Neural-network predictions for possibly hypothetical materials (not simulated directly)

* melt-quenched amorphous germanium-antimony-tellurium-selenium (26 at.% Ge, 26 at.% Sb, 40 at.% Te and 8 at.% Se): ML-r²SCAN+rVV10 (remark: a learned potential made the glass) Young's modulus 25.7 GPa
* trigonal CuTe5 (#164), neutral V_Cu, Cu-rich conditions: ML-r2SCAN formation energy 0.38 eV
* Hf5Si3 on Si(001), with segregated Sb: ML-r²SCAN with HSE06 band edges (remark: this method failed a lab check) electron barrier 0.29 eV
* MgAl2O4 (Fd-3m), Ti on Al's site, in the growth that favours it most: ML-r²SCAN with HSE06 band edges (remark: further charges may be stable) formation energy with Fermi level in mid gap 0.24 eV
* ZrCr2 in contact with Ga2AsP(001): ML-r2SCAN interface energy -0.26 J/m²
* amorphous SiO2/HfO2 with a dipole layer of Ti oxide (3.6×10¹⁴ cations/cm²): ML-r2SCAN (remark: a learned potential made the glass; this method failed a lab check; the HfO2 is largely crystalline) threshold shift -0.090 V
* Sc5Si3 in contact with 3C-SiC(110): ML-r²SCAN with HSE06 band edges (remark: this method failed a lab check) electron barrier 0.41 eV
* ZnSnSb2 (I-42d), (111) surface: ML-r2SCAN ionization potential 4.63 eV
* melt-quenched amorphous Hf17.4Zr6.4Al5.4Ta4.4O66.5: ML-r2SCAN (remark: a learned potential made the glass) static dielectric constant 18.5
* monolayer PtSe2 on NiSi2(111): ML-r²SCAN+rVV10 unrelaxed work of separation 0.72 J/m²
* rhombohedral Bi2VSe4 (#166), (0001) facet: ML-r²SCAN+rVV10 ionization potential 5.12 eV
* monoclinic Sr2Co2Si2N (#12): ML-r2SCAN predicted band gap 0.00 eV
* Y3Ba on amorphous HfO2: ML-r2SCAN (remark: a learned potential made the glass) unrelaxed work of separation 3.15 J/m²
* tetragonal MgHgSn2As4 (#82), La_Hg: ML-DD-RSH-CAM (remark: further charges may be stable) transition level above valence band (+1/0) 0.48 eV
* melt-quenched amorphous SiC1.439 (mass density 2.547 g cm⁻³): ML-r²SCAN+rVV10 (remark: a learned potential made the glass) Young's modulus 242 GPa
* monoclinic BaY2Al4SiO12 (#13), (20-1) facet: ML-r2SCAN surface energy 1.35 J/m2
* melt-quenched amorphous Al23.1B18.2O52.3N6.5: ML-r²SCAN+rVV10 (remark: a learned potential made the glass) density 2.66 g/cm³
* rhombohedral Zn3Al2S6 (#146): ML-r2SCAN static dielectric constant 7.9
* monoclinic VSi2O6 (#15), (110) facet: an ML model of the study of adsorption in HSE06 (starting from r²SCAN's structures) adsorption energy of OH by HSE06 0.71 eV
* orthorhombic C9H7Cl2NO (#51): ML-r²SCAN+rVV10 formation energy -0.14 eV/atom
* Cs2In6Sn3S14 (P-3m1): ML-r2SCAN predicted band gap 0.27 eV
* Pm-3m CsCl(110) on P4/nmm LaOF(100): ML-r²SCAN+rVV10 with HSE06 band edges valence offset (film less substrate) -0.75 eV
* Cl solute in W at 500 K: ML-r2SCAN free energy of segregation to grain boundaries -2.81 eV
* hexagonal RhMnIn (#189), (10-10) facet: ML-r2SCAN work function 4.26 eV